formula & space group & system & functional & remark & formation energy (E$_{F}$ = E$_{g}$/2) [eV] \\
\hline
SiC & F-43m & Co on Si's site, in the growth that favours it most & ML-r2SCAN with HSE06 band edges & further charges may be stable & 3.55 \\
Al$_{3}$ScO$_{6}$ & Cmc2$_{1}$, no. 36 & vacant Al site, Δμ at the growth limit of lowest defect ΔH$_{f}$ & ML-r2SCAN with HSE06 band edges & further charges may be stable & 1.70 \\